Estimates, from a fitted model

Typical value at room temperature, ML-estimated bandgap of orthorhombic SCl2O4 (Fddd): 4.24 eV